Machine-learning estimates, not calculations

* monoclinic HfO2 (P21/c), complex of an extra, interstitial Cr atom and a N interstitial: ML-estimated HSE06 fixed-charge binding energy (q = -4) -0.11 eV
* wurtzite GaN (P63mc), interstitial Ga next to interstitial Ga: estimated HSE06 binding energy (attraction positive) for Ga_i(+1) + Ga_i(+1) + e⁻ → Ga_i–Ga_i(+1) 1 eV